Surrogate-model predictions

Q: What does estimated HSE06 give for Mo substituting for Si as a nearest neighbour of S on the C sublattice in 4H-SiC (remark: shallow levels aren't counted)?
A: The ε(+3/+2) measured down from the conduction band edge is 2.83 eV.

Task: estimate the ML-HSE06 result for the Al_Hf-Li_Hf complex in monoclinic HfO2 in P21/c.
Answer: binding energy when E_F lies at mid-gap -0.17 eV

Q: What does ML-predicted r2SCAN give for the Cu interstitial carrying total charge 0 in ZrO2 in P21/c (monoclinic)?
A: The migration enthalpy is 1.79 eV.

Task: estimate the estimated HSE06 result for a Pd atom occupying a Si site beside substitutional As on the Si sublattice in silicon (remark: shallow levels aren't counted).
Answer: transition level above valence band (+1/0) 0.55 eV

Q: What does ML-estimated r2SCAN give for As(O) diffusing via V(O) [+1] in In2O3 in Ia-3 (bixbyite)?
A: The migration barrier is 2.24 eV.

Q: What does estimated HSE06 give for a nearest-neighbor pair of interstitial Fe and substitutional Li on the Ga sublattice in β-Ga2O3 in C2/m (remark: shallow levels aren't counted)?
A: The 0/-1 level below the conduction band minimum is 0.94 eV.

Q: What does ML-HSE06 give for C on O's site next to Ga on Zn's site in wurtzite ZnO in P63mc (remark: shallow levels aren't counted)?
A: The energy of the +3/+1 transition below the conduction band bottom is 2.31 eV.

Q: What does surrogate HSE06 give for the nearest-neighbour pair of one Ni atom in an interstitial position and substitutional Mn on the Al site in α-Al2O3?
A: The binding energy of the 0 complex is 1.24 eV.

Q: What does ML-predicted HSE06 give for substitutional Ti on the B site as a nearest neighbour of one Hf atom in place of a host B atom in BN in F-43m (remark: shallow levels aren't counted)?
A: The -1/-2 thermodynamic level (from VBM) is 5.78 eV.

Q: What does surrogate HSE06 give for a complex of tin at an oxygen site and a Ta_Sn substitution in rutile SnO2?
A: The neutral-state association energy is 0.52 eV.

Q: What does ML-HSE06 give for the first-neighbour pair formed by the Lu-on-Si substitution and the V_Si defect in beta-Si3N4 in P63/m?
A: The complex binding energy for total charge -5 is -0.89 eV.

Task: estimate the ML-predicted HSE06 result for interstitial C next to a vacancy left by a missing Ge atom in quartz-type GeO2.
Answer: equilibrium binding energy at the conduction band's bottom 2.65 eV

Q: What does surrogate HSE06 give for Sn in place of one Si atom beside Be in place of one Si atom in α-quartz SiO2?
A: The fixed-charge binding energy (q = +1) is 0.65 eV.

Task: estimate the ML-HSE06 result for phosphorus at a nitrogen site next to a Ti_Ga substitution in wurtzite GaN in P63mc.
Answer: binding energy (positive if they attract) (P_N(0) + Ti_Ga(+1) → P_N–Ti_Ga(+1)) 0.08 eV

Task: estimate the ML-estimated HSE06 result for the K_i defect directly beside the B-on-Zr substitution in ZrSiO4 in I41/amd.
Answer: fixed-charge binding energy (q = -2) 2.04 eV

Task: estimate the surrogate HSE06 result for Sn on In's site next to Zr on In's site in zinc-blende InP in F-43m.
Answer: binding energy (positive if they attract) (between neutral defects) -0.28 eV

Task: estimate the estimated HSE06 result for the K_Si-Cu_i complex in hafnon, HfSiO4.
Answer: binding energy in the neutral charge state 7.38 eV

Task: estimate the surrogate HSE06 result for a nearest-neighbor pair of an O_i interstitial and Sc at a Hf site in HfZrO4 in Pc (an ordered alloy).
Answer: binding energy (positive if they attract) (between neutral defects) 0.67 eV

Task: estimate the ML-predicted HSE06 result for substitutional Cl on the Te sublattice next to Ge replacing a Cd atom in zinc-blende CdTe in F-43m.
Answer: binding energy (attraction positive) for Cl_Te(+1) + Ge_Cd(0) → Cl_Te–Ge_Cd(+1) 0.67 eV

Q: What does ML-estimated HSE06 give for O at a site normally held by Ge paired with Al at a site normally held by Ge at nearest-neighbour distance in germanium?
A: The binding energy (positive if they attract) (Al_Ge(-1) + O_Ge(+2) → Al_Ge–O_Ge(+1)) is 1.57 eV.

Task: estimate the ML-predicted HSE06 result for interstitial carbon beside yttrium replacing a calcium atom in fluorite CaF2.
Answer: binding energy, neutral complex from neutral partners 3.73 eV

Q: What does estimated r2SCAN give for copper migration by the interstitial mechanism in SnO in P4/nmm (tetragonal, charge +2)?
A: The kinetic barrier to long-range diffusion is 0.62 eV.